Estimates, from a fitted model

Columns: ML-estimated band gap E_g [eV]; ML-estimated thermal conductivity [W/(m K)]; ML-estimated static dielectric constant
PbIrO2S: 0.79, 4.05, 33
ZnGaSbSe: 1.28, 6.9, 12
TiCo0.37Ni0.63O3: 2.27, 3.50, 19
Cs0.02Rb1.98In2SiS6 (Cc): 3.24, 0.87, 9
Ca2HfSe4: 1.82, 1.46, 18
NdBe2O4: 5.58, 3.64, 15
SrMgSiSe4: 3.21, 1.08, 10
MgTiAl2Te2S4: 1.42, 1.35, 14
Dy0.9Fe0.1TaS4: 1.33, 1.52, 20
SiC0.8O0.2: 3.00, 39.6, 10
Mg3P0.3As1.7 (Ia-3): 1.61, 3.43, 13